Machine-learning estimates, not calculations

ML-r2SCAN+rVV10 run on Cr2AlC(0001) [P63/mmc]/Tl2O(0001) [R-3m] interface (remark: this method failed a lab check: work of separation) finished: work of separation = 1.84 J/m2
ML-r2SCAN+rVV10 run on Pt(111) bonded to ZnAl2O4(001) (remark: this method failed a lab check: a work of adhesion's change between two substrates) finished: work of separation = 0.98 J/m2
ML-r2SCAN+rVV10 run on Ba3V2O8(01-15) [R-3m]/Li2O(111) [Fm-3m] interface finished: work of separation = 0.58 J/m2
ML-r2SCAN+rVV10 run on R-3m PtCoO2(0001) on Fm-3m Rb2O(110) (remark: this method failed a lab check: work of separation) finished: work of separation = 1.78 J/m2
ML-r2SCAN+rVV10 run on Ac(111) [Fm-3m]/ZrNi3(10-10) [P63/mmc] interface finished: work of separation = 3.14 J/m2
ML-r2SCAN+rVV10 run on C2/c Ba2ZnO3(001) on Cc Cu2GeSe3(010) finished: work of separation = 0.93 J/m2
ML-r2SCAN+rVV10 run on SrIn2O4(100) [Pnma]/K2Te(111) [Fm-3m] interface finished: work of separation = 0.77 J/m2
ML-r2SCAN+rVV10 run on Fm-3m Al(110) on R-3 CaSnO3(10-14) (remark: this method failed a lab check: work of separation) finished: work of separation = 1.98 J/m2